Estimated by a model fitted to DFT

[estimated HSE06] wurtzite GaN (space group P63mc), extra Ni atom between lattice sites next to the Li_i defect (remark: shallow levels aren't counted): transition level above valence band (+3/+2) = 0.32 eV
[estimated HSE06] Si-I, one Cl atom in an interstitial position as a nearest neighbour of an extra Cu atom between lattice sites: energy gain upon Cl_i(+1) + Cu_i(+1) → Cl_i–Cu_i(+2) = -0.06 eV
[ML-estimated r2SCAN] zinc-blende ZnTe, S(i)^0: long-range migration barrier = 0.67 eV
[ML-estimated HSE06] MgO (space group Fm-3m), first-neighbour pair formed by the K_i defect and one B atom in place of a host Mg atom (remark: shallow levels aren't counted): +2/+1 level relative to the VBM = 5.22 eV
[ML-estimated HSE06] monoclinic HfO2, one N atom in an interstitial position next to an extra N atom between lattice sites (remark: shallow levels aren't counted): E(0/-2) − E_VBM = 3.18 eV
[ML-estimated HSE06] alpha-Al2O3, W_Al-Zn_Al pair (remark: shallow levels aren't counted): position of the +1/0 level above the VBM = 3.89 eV
[estimated HSE06] α-quartz SiO2, nearest-neighbour pair of one Ca atom in place of a host Si atom and a single Li atom replacing Si: binding energy (positive if they attract) (Ca_Si(-2) + Li_Si(-2) → Ca_Si–Li_Si(-4)) = -1.33 eV
[estimated HSE06] CaF2 (space group Fm-3m), Mg on Ca's site next to Na on Ca's site: binding energy associated with Mg_Ca(0) + Na_Ca(0) → Mg_Ca–Na_Ca(0) = 0.42 eV
[ML-estimated r2SCAN] SiGe (space group F-43m), Co(i) in the +1 charge state, ordered zinc-blende: migration barrier = 0.56 eV
[surrogate HSE06] C (space group Fd-3m), H at a site normally held by C with Lu substituting for C as its nearest neighbour (remark: shallow levels aren't counted): thermodynamic -1/-2 level above the valence band = 3.55 eV
[estimated HSE06] 2H-WS2, Te on S's site next to interstitial Ni: binding energy (positive if they attract) (Fermi level at the valence band's top) = -0.05 eV
[ML-r2SCAN] Ge (space group Fd-3m), Mg migration by the vacancy mechanism, diamond-cubic, on Ge's site, paired with a vacancy of Ge, charge +2: migration enthalpy = 1.2 eV
[ML-HSE06] B4 ZnO, Al_Zn-P_O pair: binding energy for E_F pinned at mid-gap = 0.4 eV
[surrogate HSE06] cubic GaAs, substitutional Si on the As sublattice next to interstitial Li: binding energy for Si_As(-1) + Li_i(+1) → Si_As–Li_i(0) = 0.37 eV
[surrogate HSE06] 3C-SiC, Sn on C's site next to a vacancy of C (remark: shallow levels aren't counted): +2/0 charge-state transition energy above the VBM = 1.56 eV
[surrogate HSE06] wurtzite AlN (space group P63mc), S_N substitution next to an extra, interstitial Mn atom: binding energy for S_N(+1) + Mn_i(0) → S_N–Mn_i(+1) = 0.1 eV
[surrogate HSE06] beta-Ga2O3, interstitial Na atom and a single F atom replacing O side by side (remark: shallow levels aren't counted): +2/0 ionization level above the VBM = 4.16 eV
[ML-estimated r2SCAN] HfZrO4 (space group Pc), interstitial Sc atom [+3], ordered ferroelectric: migration barrier = 2.37 eV
[ML-predicted HSE06] β-Si3N4, single Li interstitial and a single Ga atom replacing N side by side (remark: shallow levels aren't counted): energy of the +1/0 transition above the valence band top = 3.12 eV
[ML-estimated HSE06] cubic GaP, P vacancy paired with a V_P vacancy: charge-conserving binding energy for v_P(-1) + v_P(-1) → v_P–v_P(-2) = 0.69 eV
[estimated HSE06] bulk 2H-MoS2, complex of Al in place of one Mo atom and Ga substituting for Mo (remark: shallow levels aren't counted): thermodynamic charge transition level (-2/-3) from the valence band = 0.95 eV
[estimated HSE06] zinc-blende CdTe, Pt_int in charge state 0: migration energy = 0.69 eV
[ML-HSE06] ZrSiO4 (space group I41/amd), Re on Si's site next to a vacancy of O (remark: shallow levels aren't counted): ε(+1/0) referenced to the valence band edge = 4.16 eV
[ML-predicted HSE06] zinc-blende InP, single In interstitial immediately neighbouring Ti occupying one In site: energy gain upon Ti_In(0) + In_i(+1) → Ti_In–In_i(+1) = 0.65 eV